formula  space group  theory  Debye temperature from the first moment of the phonon density of states [K]
Ca₂CuPO  P2₁/m  ML-r2SCAN meta-GGA  441
At₂GaAlS₄  I-4  ML-r2SCAN meta-GGA  380
KYSnO₄  Pnma  ML-r2SCAN meta-GGA  603
GdYHfCuO₆  P-1  ML-r2SCAN meta-GGA  607